* CaCdP₂S₆ [C2]: ML-r2SCAN+rVV10 estimated bandgap 2.85 eV
* CaHgSiS₄ [Ama2]: ML-r2SCAN+rVV10 isotope-pure κ_ph at T = 300 K, averaged over directions (BTE, r2SCAN) 0.80 W m⁻¹ K⁻¹